Learned estimates of DFT results:

ML-r²SCAN with HSE06 band edges run on interface between RhIn and ZnS(001) (remark: this method failed a lab check) finished: electron injection barrier = 1.59 eV
ML-r²SCAN with HSE06 band edges run on interface between VN and H-terminated diamond(100) (remark: this method failed a lab check) finished: electron injection barrier = 4.88 eV
ML-r²SCAN with HSE06 band edges run on interface between TiGe₂ and AlN(0001) (remark: this method failed a lab check) finished: electron injection barrier = 2.62 eV
ML-r²SCAN with HSE06 band edges run on interface between YB₂ and CdTe(001) (remark: this method failed a lab check) finished: electron injection barrier = 0.27 eV
ML-r²SCAN with HSE06 band edges run on interface between Ni₃B and Si(100), with Sc segregation (remark: this method failed a lab check) finished: electron injection barrier = 0.43 eV
ML-r²SCAN with HSE06 band edges run on interface between ZrCu₅ and Ge(110) (remark: this method failed a lab check) finished: electron injection barrier = 0.43 eV
ML-r²SCAN with HSE06 band edges run on interface between AuAl₂ and AlGaN₂(101̄0) (remark: this method failed a lab check) finished: electron injection barrier = 1.75 eV
ML-r²SCAN with HSE06 band edges run on ScPd on GaP(110) (remark: this method failed a lab check) finished: electron injection barrier = 1.02 eV
ML-r²SCAN with HSE06 band edges run on Hf5Si3 on Si(001), with segregated Ir (remark: this method failed a lab check) finished: electron injection barrier = 0.39 eV
ML-r²SCAN with HSE06 band edges run on interface between Sc₅Si₃ and 3C-SiC(100) (remark: this method failed a lab check) finished: electron injection barrier = 0.25 eV
ML-r²SCAN with HSE06 band edges run on interface between PdSb₂ and ZnS(001) (remark: this method failed a lab check) finished: electron injection barrier = 1.79 eV
ML-r²SCAN with HSE06 band edges run on interface between YGa and InGaP₂(001) (remark: this method failed a lab check) finished: electron injection barrier = 0.57 eV
ML-r²SCAN with HSE06 band edges run on Sc3RuC4 on ZnO(0001) (remark: this method failed a lab check) finished: electron injection barrier = -0.59 eV
ML-r²SCAN with HSE06 band edges run on Fe3Si on 3C-SiC(001) (remark: this method failed a lab check) finished: electron injection barrier = 0.39 eV
ML-r²SCAN with HSE06 band edges run on interface between VP₄ and CdS(0001̄) (remark: this method failed a lab check) finished: electron injection barrier = 0.60 eV
ML-r²SCAN with HSE06 band edges run on interface between Zr₅Si₃ and β-Ga₂O₃(100) (remark: this method failed a lab check) finished: electron injection barrier = 0.14 eV
ML-r²SCAN with HSE06 band edges run on interface between Mo₃Si and α-Ga₂O₃(0001) (remark: this method failed a lab check) finished: electron injection barrier = 0.63 eV
ML-r²SCAN with HSE06 band edges run on Pt5Ga3 on Ge(110) (remark: this method failed a lab check) finished: electron injection barrier = 0.63 eV
ML-r²SCAN with HSE06 band edges run on interface between TiFe₂Ga and AlGaSb₂(110) (remark: this method failed a lab check) finished: electron injection barrier = 0.36 eV
ML-r²SCAN with HSE06 band edges run on interface between MoNi₃ and F-terminated diamond(100) (remark: this method failed a lab check) finished: electron injection barrier = 1.30 eV
ML-r²SCAN with HSE06 band edges run on interface between Pt₃Pb and GaSb(110) (remark: this method failed a lab check) finished: electron injection barrier = 0.45 eV
ML-r²SCAN with HSE06 band edges run on interface between W₂B and c-BN(001) (remark: this method failed a lab check) finished: electron injection barrier = 2.96 eV
ML-r²SCAN with HSE06 band edges run on interface between ScPt₃ and diamond(111) (remark: this method failed a lab check) finished: electron injection barrier = 4.23 eV
ML-r²SCAN with HSE06 band edges run on interface between Sc₃In and AlN(101̄0) (remark: this method failed a lab check) finished: electron injection barrier = 2.37 eV